Rough figures, taken from calculations and perturbed at random

approximate HSE06 hybrid DFT gives the Be_Ga-Mg_Ga associate in beta-gallium oxide a complex binding energy for n-type limit, EF = Ec (positive if bound) of -0.44 eV.

approximate HSE06 hybrid DFT gives the Al_Zn-Vac_Se associate in ZnSe (zinc selenide) a complex binding energy for Al_Zn^{•} + Vac_Se^{••} → (Al_Zn-Vac_Se)^{•••} (positive if bound) of -1.33 eV.

approximate HSE06 hybrid DFT predicts that the B_Ga-F_i associate in GaN (gallium nitride) (remark: B_Ga–F_i can rearrange into a lower defect; F_i can rearrange into a lower defect) has a complex binding energy for B_Ga^{×} + F_i^{×} → (B_Ga-F_i)^{×} (positive if bound) of 1.33 eV.

approximate HSE06 hybrid DFT gives Ga on Hf's site next to W on Hf's site in HfZrO4 in Pc (an ordered alloy) (remark: a level of Ga_Hf–W_Hf may be missing) a complex binding energy for Ga_Hf^{×} + W_Hf^{••} → (Ga_Hf-W_Hf)^{••} (positive if bound) of 0.4 eV.

approximate HSE06 hybrid DFT gives the O_N-O_N associate in sinoite (disilicon dinitride oxide) a complex binding energy for O_N′ + O_N′ → (O_N-O_N)′′ (positive if bound) of 0.6 eV.

approximate HSE06 hybrid DFT predicts that the B_N-Mg_B associate in h-boron nitride in #194 (remark: B_N–Mg_B(+3) may not be converged; B_N(+1) may not be converged) has a complex binding energy for B_N^{•} + Mg_B^{•} + h⁺ → (B_N-Mg_B)^{•••} (positive if bound) of 7.94 eV.

approximate HSE06 hybrid DFT gives the F_O-H_i associate in α-quartz germanium dioxide in #152 a complex binding energy for F_O^{•} + H_i^{•} → (F_O-H_i)^{••} (positive if bound) of 0.03 eV.

approximate HSE06 hybrid DFT predicts that Si on C's site next to a vacancy of C in 4H-SiC in P63mc (remark: Si_C–v_C(-2) can rearrange into a lower defect; Si_C–v_C can rearrange into a lower defect) has a complex binding energy for n-type limit, EF = Ec (positive if bound) of 1.18 eV.